compound, symmetry, theory, result
tetragonal Sc4MgBeSi2Se8, "P-4, no. 81", ML-r2SCAN, ε_∞ (r2SCAN) 11
orthorhombic Ba2La4CuMnO10, "Cmmm, no. 65", ML-r2SCAN and HSE06, ε_∞ 4.4
Sr2CuSeO6, P-1, ML-r2SCAN and HSE06, ε_∞ 3.9
AgGaS2O8, P4/ncc, ML-r2SCAN, ε_∞ 2.9
rhombohedral LiMg6CuO8 (lithium magnesium copper oxide), "R-3, no. 148", ML-r2SCAN, ε_∞ (r2SCAN) 4.3
monoclinic SrMgB2O5, "P2_1/c, no. 14", ML-HSE06, ε_∞ 2.7
CaScGaCO6, P21/m, ML-PBE0, ε_∞ 3.3
Ag2ScSbO5, P21/c, ML-HSE06, ε_∞ 4.3
orthorhombic Mg2Al2SiO7, "Cmm2, no. 35", ML-r2SCAN, ε_∞ (r2SCAN) 2.7
monoclinic BaBiCuSe3 (barium bismuth copper selenide), "P2_1/m, no. 11", ML-r2SCAN+rVV10 and HSE06, ε_∞ 8
orthorhombic Y3GeO7, "C222_1, no. 20", ML-r2SCAN and HSE06, ε_∞ 4.6
tetragonal MgO2 (magnesium peroxide), "I4/mcm, no. 140", ML-r2SCAN, ε_∞ 3.0